* Hf3TiU2Ga3 (space group No. 189): ML-r2SCAN meta-GGA reflectivity (550 nm) 55.6 %
* Sr2La3Cu3NiSn3 (space group No. 166): ML-r2SCAN meta-GGA interband imaginary permittivity ε″ at 0.75 eV 22.8
* Th7MgSiNi3C5 (space group No. 164): ML-r2SCAN meta-GGA interband imaginary permittivity ε″ at 2 eV 17.1
* C7H11ClPbN2O (space group No. 2): ML-r²SCAN+rVV10 shifted to the HSE06 gap optical absorption edge at 10 μm⁻¹ (direct transitions only) 4.33 eV